Within ML-r2SCAN with HSE06 band edges, interstitial O in La3TaO7 (C2221) (in the growth that favours it most) (remark: further charges may be stable) is found to have an E$_{form}$ (E$_{F}$ at midgap) of -0.05 eV. Within an ML model of the study of a defect (r2SCAN, against HSE06's band edges), Pt on Co's site in K2Co3Se4 (Fmmm) (remark: further charges may be stable) is found to have a ΔE$_{f}$ of the defect at midgap under optimal growth conditions for its formation of 0.90 eV. Within an ML model of the study of a defect (r2SCAN, against HSE06's band edges), hydrogen in an interstitial position ($\mathrm{H_{i}}$) in calcium indate (Fd$\bar{3}$m) (remark: further charges may be stable) is found to have a ΔE$_{f}$ of the defect at midgap under optimal growth conditions for its formation of 0.25 eV. Fluorine at the oxygen position ($\mathrm{F_{O}}$) in ordered Mg$_{0.75}$Zn$_{0.25}$O (P4/mmm) (under the most favorable growth conditions for the defect) was studied in ML-r2SCAN with HSE06 band edges (remark: further charges may be stable), where its E$_{form}$ (E$_{F}$ at midgap) equals 0.42 eV. La on Sr's site in SrSiP2 (I-42d) (in the growth that favours it most) was studied in ML-r2SCAN with HSE06 band edges (remark: further charges may be stable), where its E$_{form}$ (E$_{F}$ at midgap) equals 0.56 eV. Phosphorus at the carbon position ($\mathrm{P_{C}}$) in calcium carbide (I4/mmm) (under the most favorable growth conditions for the defect) was studied in ML-r2SCAN with HSE06 band edges (remark: further charges may be stable), where its E$_{form}$ (E$_{F}$ at midgap) equals 1.12 eV. Within ML-r2SCAN with HSE06 band edges, sodium at the strontium position ($\mathrm{Na_{Sr}}$) in AuSr$_{8}$As$_{5}$ (I$\bar{4}$) (under the most favorable growth conditions for the defect) (remark: further charges may be stable) is found to have an E$_{form}$ (E$_{F}$ at midgap) of 0.40 eV. Within ML-r2SCAN with HSE06 band edges, nitrogen at the sulfur position ($\mathrm{N_{S}}$) in copper(I) sulfide (P4$_{3}$2$_{1}$2) (under the most favorable growth conditions for the defect) (remark: further charges may be stable) is found to have an E$_{form}$ (E$_{F}$ at midgap) of 2.86 eV. An oxygen-site vacancy ($\mathrm{V_{O}}$) in Ca$_{7}$AgO$_{16}$ (P1) (under the most favorable growth conditions for the defect) was studied in ML-r2SCAN with HSE06 band edges (remark: further charges may be stable), where its E$_{form}$ (E$_{F}$ at midgap) equals 0.50 eV. Copper in an interstitial position ($\mathrm{Cu_{i}}$) in SnCa$_{4}$Te$_{5}$ (P2$_{1}$/m) was studied in an ML model of the study of a defect (r2SCAN+rVV10, against HSE06's band edges) (remark: further charges may be stable), where its ΔE$_{f}$ of the defect at midgap under optimal growth conditions for its formation equals 1.02 eV. Within ML-r2SCAN with HSE06 band edges, aluminum at the magnesium position ($\mathrm{Al_{Mg}}$) in NbMg$_{2}$N$_{3}$ (C2/c) (under the most favorable growth conditions for the defect) (remark: further charges may be stable) is found to have an E$_{form}$ (E$_{F}$ at midgap) of 0.25 eV. Within ML-r2SCAN with HSE06 band edges, fluorine at the selenium position ($\mathrm{F_{Se}}$) in Mg$_{3}$SeS$_{2}$ (Immm) (under the most favorable growth conditions for the defect) (remark: further charges may be stable) is found to have an E$_{form}$ (E$_{F}$ at midgap) of 0.39 eV. Within an ML model of the study of a defect (r2SCAN, against HSE06's band edges), an oxygen-site vacancy ($\mathrm{V_{O}}$) in TaGaBa$_{2}$O$_{6}$ (I4/m) (remark: further charges may be stable) is found to have a ΔE$_{f}$ of the defect at midgap under optimal growth conditions for its formation of 0.78 eV. Zn on La's site in La2MgPtO6 (P21/c) (in the growth that favours it most) was studied in ML-r2SCAN with HSE06 band edges (remark: further charges may be stable), where its E$_{form}$ (E$_{F}$ at midgap) equals 1.17 eV. Within ML-r2SCAN with HSE06 band edges, lithium incorporated on the beryllium sublattice in tetragonal Ag2BeSiSe4 (I-4, #82) (at the chemical potential limit most favorable to the defect) (remark: further charges may be stable) is found to have an E$_{form}$ (E$_{F}$ at midgap) of -0.18 eV. Hydrogen in an interstitial position ($\mathrm{H_{i}}$) in Bi$_{4}$Sr$_{9}$Ba$_{3}$Br$_{12}$ (Pmmm) was studied in an ML model of the study of a defect (r2SCAN, against HSE06's band edges, with one trapped carrier's self-interaction removed) (remark: further charges may be stable), where its ΔE$_{f}$ of the defect at midgap under optimal growth conditions for its formation equals 0.98 eV. Br on O's site in SrCuSbOSe2 (P21/m) (in the growth that favours it most) was studied in ML-r2SCAN with HSE06 band edges (remark: further charges may be stable), where its E$_{form}$ (E$_{F}$ at midgap) equals 2.18 eV. C on O's site in BaMo4O8(PO4)2 (I-42m) (in the growth that favours it most) was studied in ML-r2SCAN with HSE06 band edges (remark: further charges may be stable), where its E$_{form}$ (E$_{F}$ at midgap) equals 3.75 eV. Within ML-r2SCAN with HSE06 band edges, Cl on F's site in Ba7NaHSe7F9 (P-1) (in the growth that favours it most) (remark: further charges may be stable) is found to have an E$_{form}$ (E$_{F}$ at midgap) of 1.22 eV. Within ML-r2SCAN with HSE06 band edges, iron at the strontium position ($\mathrm{Fe_{Sr}}$) in strontium sulfate (Pnma) (under the most favorable growth conditions for the defect) (remark: further charges may be stable) is found to have an E$_{form}$ (E$_{F}$ at midgap) of 1.32 eV. Within ML-r2SCAN+rVV10 with HSE06 band edges, interstitial Te in Sb2Te2Se (R-3m) (in the growth that favours it most) (remark: further charges may be stable) is found to have an E$_{form}$ (E$_{F}$ at midgap) of 2.13 eV. An oxygen-on-fluorine antisite defect in triclinic ZnNbO3F (P-1, #2) (at the chemical potential limit most favorable to the defect) was studied in ML-r2SCAN with HSE06 band edges (remark: further charges may be stable), where its E$_{form}$ (E$_{F}$ at midgap) equals 0.70 eV. Within ML-r2SCAN with HSE06 band edges, aluminum at the germanium position ($\mathrm{Al_{Ge}}$) in SnCd$_{2}$GeP$_{4}$ (I$\bar{4}$) (under the most favorable growth conditions for the defect) (remark: further charges may be stable) is found to have an E$_{form}$ (E$_{F}$ at midgap) of 0.21 eV. As on Ga's site in Ga7AlAs8 (F-43m) (in the growth that favours it most) was studied in ML-r2SCAN with HSE06 band edges (remark: further charges may be stable), where its E$_{form}$ (E$_{F}$ at midgap) equals 1.49 eV. Within ML-r2SCAN with HSE06 band edges, interstitial H in Ba9Sr6Ti5O25 (I4/mcm) (in the growth that favours it most) (remark: further charges may be stable) is found to have an E$_{form}$ (E$_{F}$ at midgap) of 0.29 eV. Within an ML model of the study of a defect (r2SCAN+rVV10, against HSE06's band edges), nitrogen at the molybdenum position ($\mathrm{N_{Mo}}$) in molybdenum disulfide (P6$_{3}$/mmc) (remark: further charges may be stable) is found to have a ΔE$_{f}$ of the defect at midgap under optimal growth conditions for its formation of 4.28 eV. Within ML-r2SCAN with HSE06 band edges, nitrogen at the oxygen position ($\mathrm{N_{O}}$) in MgSr$_{2}$BaSi$_{2}$O$_{8}$ (P$\bar{3}$m1) (under the most favorable growth conditions for the defect) (remark: further charges may be stable) is found to have an E$_{form}$ (E$_{F}$ at midgap) of 1.25 eV. Within ML-r2SCAN with HSE06 band edges, Zn vacancy in CdZnSbAs (P21/c) (in the growth that favours it most) (remark: further charges may be stable) is found to have an E$_{form}$ (E$_{F}$ at midgap) of 0.57 eV. Antisite oxygen on the sulfur sublattice ($\mathrm{O_{S}}$) in In$_{2}$Na$_{2}$OS$_{3}$ (C2) (under the most favorable growth conditions for the defect) was studied in ML-r2SCAN with HSE06 band edges (remark: further charges may be stable), where its E$_{form}$ (E$_{F}$ at midgap) equals 0.51 eV. Hydrogen in an interstitial position ($\mathrm{H_{i}}$) in BiGa$_{2}$P (I$\bar{4}$2d) was studied in an ML model of the study of a defect (r2SCAN+rVV10, against HSE06's band edges) (remark: further charges may be stable), where its ΔE$_{f}$ of the defect at midgap under optimal growth conditions for its formation equals 1.72 eV. Within ML-r2SCAN with HSE06 band edges, silicon at the gallium position ($\mathrm{Si_{Ga}}$) in GaHg$_{2}$AgS$_{4}$ (I$\bar{4}$2m) (under the most favorable growth conditions for the defect) (remark: further charges may be stable) is found to have an E$_{form}$ (E$_{F}$ at midgap) of -0.30 eV. Within an ML model of the study of a defect (r2SCAN, against HSE06's band edges), hydrogen in an interstitial position ($\mathrm{H_{i}}$) in Sn$_{3}$BaO$_{4}$ (P$\bar{6}$2c) (remark: further charges may be stable) is found to have a ΔE$_{f}$ of the defect at midgap under optimal growth conditions for its formation of 1.34 eV.